# Neural-network predictions for real and hypothetical materials

compound  space group  system  functional  remark  result
Sr4Sn5Si4O22  C2/m  -  ML-r2SCANh  without LO-TO splitting  ω_max(Γ) 1038 cm^-1
K2Cu(H2P2O7)2·2H2O  P-1  (001) slab, from the bulk band edges  ML-DFT-HSE06  -  ionization potential (IP) 8.0 eV
a-TiO2-Ta2O5-ZrO2-GeO2 (molar ratio 56.5:13:19.2:11.3)  -  -  ML-r2SCAN+rVV10  a learned potential made the glass  E-modulus 109 GPa
ZnSe(001) contacted by HfMo2  -  -  ML-DFT-r2SCAN  -  specific interfacial energy 0.5 J m⁻²